Estimates for ideal, clean interfaces

crystal & theory & remark & interfacial work of separation [J m⁻²] \\
\hline
orthorhombic LaRh(010) on palmierite-type Sr3V2O8(0001) & surrogate r2SCAN+rVV10 & this method failed a lab check: work of separation & 1 \\
L10 MnPt(110) on cubic ZrN(100) & surrogate r2SCAN+rVV10 & - & 2.3 \\